Al3La3Ni2 (space group #189)
functional: ML-r²SCAN
modulus of rigidity (G): 24 GPa

C17H11BiO11 (space group #16)
functional: ML-r2SCAN+rVV10
modulus of rigidity (G): 10 GPa

Co2Cu3O12Rb2V2 (space group #83)
functional: ML-r2SCAN+U
modulus of rigidity (G): 32 GPa

Bi8Cd7Pd7SnTi (space group #38)
functional: ML-r2SCAN+rVV10
modulus of rigidity (G): 22 GPa

Nb6Pd2Pt3Rh4V15 (space group #194)
functional: ML-r²SCAN
modulus of rigidity (G): 94 GPa

Sc6Co5Al7 (space group P63/mcm)
functional: ML-r²SCAN
modulus of rigidity (G): 63 GPa

TaNb2Ga (space group P42/mmc)
functional: ML-r²SCAN
modulus of rigidity (G): 50 GPa

GeMg4O10Sn2 (space group #55)
functional: ML-r²SCAN
modulus of rigidity (G): 79 GPa

InNi3Si2 (space group #191)
functional: ML-r²SCAN
modulus of rigidity (G): 81 GPa

AcO6OsRb2 (space group #24)
functional: ML-r²SCAN
modulus of rigidity (G): 33 GPa

Ba9Ca8Si12Ni3O44 (space group Cm)
functional: ML-r2SCAN+rVV10
modulus of rigidity (G): 44 GPa

AuPdRhY (space group #47)
functional: ML-r²SCAN
modulus of rigidity (G): 60 GPa